{"compound": "GeHg₂Te₄", "space_group": "I4̄", "method": "ML-r²SCAN", "electronic part of the relative permittivity at the r²SCAN level": 13.3}
{"compound": "F₆FeMn", "space_group": "R3̄", "method": "ML-r²SCAN+U and HSE06", "ε_inf": 2.73}
{"compound": "CuFHS", "space_group": "P2₁/c", "method": "ML-r²SCAN+rVV10 and HSE06", "ε_inf": 4.19}
{"compound": "CsKO", "space_group": "P2₁3", "method": "ML-r²SCAN", "electronic part of the relative permittivity at the r²SCAN level": 3.54}